# Learned estimates of DFT results (not calculations)

Crystal & Symmetry & Theory & D(E_F) with spin-orbit interaction [per eV per atom] \\
\hline
tetragonal Ga2Pd2Y & #139 & ML-r2SCAN meta-GGA & 0.564 \\
Y8SiSnSb2S4 & Pmmn & ML-r2SCAN+rVV10 & 0.281 \\